Machine-learning estimates, not calculations

{"formula": "monoclinic HfO2", "case": "niobium atom occupying a hafnium site paired with a tantalum atom occupying a hafnium site", "xc": "estimated HSE06", "reaction energy gain for Nb_Hf(-1) + Ta_Hf(-1) → Nb_Hf–Ta_Hf(-2) [eV]": -0.07}
{"formula": "Al2O3", "sg": "R-3c", "case": "P migration by the vacancy mechanism, corundum, on Al's site, paired with a vacancy of Al, charge -1", "xc": "ML-predicted r2SCAN", "migration barrier [eV]": 2.67}
{"formula": "ZrO2", "case": "Au on interstitial sites, q = +1, monoclinic", "xc": "ML-HSE06", "diffusion barrier [eV]": 2.23}
{"formula": "wurtzite GaN", "sg": "P63mc", "case": "Cd on Ga's site next to Zn on Ga's site", "xc": "estimated HSE06", "fixed-charge binding energy for Cd_Ga(0) + Zn_Ga(0) → Cd_Ga–Zn_Ga(0) [eV]": 0.36}
{"formula": "4H-SiC", "case": "1NN complex of the F_C substitutional defect with In substituting for C", "xc": "estimated HSE06", "remark": "shallow levels aren't counted", "distance of the 0/-1 level below the conduction band [eV]": 0.09}
{"formula": "α-quartz SiO2", "case": "C on O's site next to interstitial O", "xc": "ML-predicted HSE06", "remark": "shallow levels aren't counted", "+1/0 level below the conduction band minimum [eV]": 5.05}